Q: What does ML-r2SCAN meta-GGA give for MgCdZn2Te4 [I-42m]?
A: The hole mass is 0.63 m₀.

Task: estimate the ML-r2SCAN+rVV10 with HSE06 band edges result for the Au(001)/KBr(110) interface.
Answer: Schottky barrier Φ_n 2.85 eV

Q: What does ML-r2SCAN+rVV10 give for Ta2Bi2O [I4/mmm]?
A: The compression modulus is 64 GPa.

Task: estimate the ML-r2SCAN meta-GGA result for crystalline Ta3NbN4 on top of HfO2 (remark: a learned potential made the glass).
Answer: unrelaxed work of separation 1.40 J m-2

Q: What does ML-r2SCAN meta-GGA give for Ca3Ta4O12F2 [P-1]?
A: The shear modulus G is 69 GPa.

Q: What does ML-r2SCAN with HSE06 band edges give for Sc3CoC4 on diamond(111) (remark: this method failed a lab check)?
A: The Schottky barrier Φ_n is 4.23 eV.

Q: What does ML-r2SCAN+rVV10 give for a film of ZrO2(110) [Fm-3m] on InP(110) [F-43m], coincidence cell 2 (remark: this method failed a lab check)?
A: The work of separation (WoS) is 0.80 J m-2.

Q: What does an ML model of the study of a defect (r2SCAN, against HSE06's band edges) give for a H interstitial defect in Ag3Ge5P6 [I-43m] (remark: further charges may be stable)?
A: The E_f(defect) at E_F = (E_V + E_C)/2 for the most favorable chemical potentials is 1.47 eV.

Task: estimate the ML-r2SCAN meta-GGA result for amorphous Si90Ta10 oxynitride with 12% N (remark: a learned potential made the glass).
Answer: estimated band gap including tail states 3.01 eV

Q: What does ML-r2SCAN meta-GGA give for amorphous Ta0.95W0.05O1.836N0.459 (remark: a learned potential made the glass)?
A: The low-frequency dielectric constant is 22.0.

Task: estimate the ML-r2SCAN meta-GGA result for LuGaC [P63/mmc].
Answer: room-temperature resistivity 22.8 μΩ-cm

Q: What does ML-r2SCAN+rVV10 with HSE06 band edges give for the Co(0001)/KTaO3(110) interface?
A: The Schottky barrier Φ_n is -0.26 eV.

Task: estimate the ML-r2SCAN meta-GGA result for B2S3(110) surface [I213].
Answer: ionization potential 6.58 eV

Task: estimate the ML-r2SCAN meta-GGA result for Zn3(SeO4)F4(021) surface [Pmma].
Answer: surface energy per unit area 0.53 J m-2

Task: estimate the ML-r2SCAN meta-GGA result for the (111) surface of BaCuAsS3 [Pbam].
Answer: ionization potential 4.36 eV

Q: What does ML-HSE06 with spin–orbit coupling give for Al0.75Ga0.25Sb/In0.5625Al0.4375As0.75P0.25 on GaSb(001) (remark: this method failed a lab check)?
A: The E_c(In0.5625Al0.4375As0.75P0.25) - E_c(Al0.75Ga0.25Sb) is -0.78 eV.

Q: What does ML-r2SCAN meta-GGA give for largely disordered IrNi on top of ZrO2 (remark: a learned potential made the glass)?
A: The unrelaxed work of separation is 1.91 J m-2.

Task: estimate the ML-r2SCAN+U result for Na2AlNiRhO6 [Cm] (remark: without LO-TO splitting).
Answer: highest Γ-point phonon frequency 687 1/cm

Task: estimate the ML-r2SCAN meta-GGA result for scandium in platinum at 450 K.
Answer: Gibbs energy of GB segregation -0.20 eV

Q: What does ML-r2SCAN meta-GGA give for YSeF [Pnma] (at a temperature of 300 K)?
A: The lattice thermal conductivity without isotope scattering is 3.8 W/m-K.

Task: estimate the ML-r2SCAN+rVV10 result for amorphous Si73In27 oxynitride with 36% N (remark: a learned potential made the glass).
Answer: formation energy -1.96 eV per atom

Q: What does ML-HSE06 with spin–orbit coupling give for a MgS/Si heterostructure, strained to Si0.5Ge0.5 (001) (remark: this method failed a lab check)?
A: The E_v(MgS) - E_v(Si) is -2.11 eV.

Q: What does ML-r2SCAN and r2SCAN+rVV10 give for Cs2RbDy3O6 [Pm]?
A: The ε_inf is 3.69.

Task: estimate the ML-r2SCAN with HSE06's shift result for amorphous Ge30N7S33Se30 (remark: a learned potential made the glass; this method failed a lab check).
Answer: estimated Tauc gap 1.91 eV